# ML estimates for materials that may not exist (not simulated directly)

[ML-r²SCAN+U] CaTiTe3 (P21/c), (1 0 0) surface plane, from the bulk band edges: electron affinity = 4.4 eV
[ML-HSE06] monocalcium aluminate (CaAl2O4) (Pnma), (0 0 1) surface plane, from the bulk band edges: electron affinity = 0.8 eV
[ML-r2SCAN] BaLa2O4 (Fd-3m), (110) surface, from the bulk band edges: electron affinity = 0.0 eV
[ML-HSE06] Ti2(CN2)N2 (P-3m1), (01-11) surface plane, from the bulk band edges: electron affinity = 3.7 eV